# Neural-network predictions

Rh (elemental rhodium), dilute Si solute; ML-r2SCAN; heat of solution from its element: -1.57 eV
Sb (elemental antimony) in R-3m, dilute Pd solute; ML-r2SCAN+rVV10; heat of solution from its element: 0.13 eV